{"formula": "lithium iron fluoride Li2FeF5", "sg": "C2/c, no. 15", "xc": "ML-r2SCAN+U shifted to the HSE06 gap", "efficiency of an ideal solar cell 0.5 μm thick by direct absorption [%]": 0.0}
{"formula": "F6H10InN4", "sg": "P2_1/c, no. 14", "xc": "ML-r2SCAN+rVV10 shifted to the HSE06 gap", "efficiency of an ideal solar cell 0.5 μm thick by direct absorption [%]": 0.0}
{"formula": "Zn2(PO4)(OH)", "sg": "P21/c", "xc": "ML-r2SCAN shifted to the HSE06 gap", "efficiency of an ideal solar cell 0.5 μm thick by direct absorption [%]": 0.0}
{"formula": "C10H15Br5O4", "sg": "P2_1, no. 4", "xc": "ML-r2SCAN+rVV10 shifted to the HSE06 gap", "efficiency of an ideal solar cell 0.5 μm thick by direct absorption [%]": 0.0}
{"formula": "BaCr4Lu3Nd2O17", "sg": "P1, no. 1", "xc": "ML-r2SCAN shifted to the HSE06 gap", "efficiency of an ideal solar cell 0.5 μm thick by direct absorption [%]": 22.7}
{"formula": "C6H2I3LaO2", "sg": "P-1, no. 2", "xc": "ML-r2SCAN+rVV10 shifted to the HSE06 gap", "efficiency of an ideal solar cell 0.5 μm thick by direct absorption [%]": 1.3}
{"formula": "ordered Hf0.5Zr0.5SnO3", "sg": "R3, no. 146", "xc": "ML-r2SCAN+rVV10 shifted to the HSE06 gap", "efficiency of an ideal solar cell 0.5 μm thick by direct absorption [%]": 0.8}
{"formula": "Na2CO3·10H2O", "sg": "Cc", "xc": "ML-r2SCAN+rVV10 shifted to the HSE06 gap", "efficiency of an ideal solar cell 0.5 μm thick by direct absorption [%]": 0.0}